Compound	Space group	Method	13 component of the elastic stiffness tensor in Voigt notation [GPa]
Hf2NiTa	P4/mmm	ML-r2SCAN meta-GGA	125
AlGa4Zn	I4/mcm	ML-r2SCAN meta-GGA	51
CTeTi	P-62m	ML-r2SCAN meta-GGA	12
Mo2N6Sr5	C2/c	ML-r2SCAN meta-GGA	45
La2FeCu8	P4/mmm	ML-r2SCAN meta-GGA	72
TiNbNi	Fmmm	ML-r2SCAN meta-GGA	123
La4CoCu3	P4/mmm	ML-r2SCAN meta-GGA	41
Ge3Mn3Se17Ti	P-3m1	ML-r2SCAN+rVV10	17
Ba4Cu2SnSr	Pmm2	ML-r2SCAN meta-GGA	11
AlAu4Ni	Amm2	ML-r2SCAN meta-GGA	135
Hf2Ir3Pt3	Pmmm	ML-r2SCAN meta-GGA	205
Hf4La3NiPtY	Pm	ML-r2SCAN meta-GGA	45
Cu2NaTe2	P-3m1	ML-r2SCAN meta-GGA	22
In3Pd4Zr	P4/mmm	ML-r2SCAN meta-GGA	128
BiNaO6Se2	P21/c	ML-r2SCAN meta-GGA	25
Ag2HfLa2	P4/mbm	ML-r2SCAN meta-GGA	50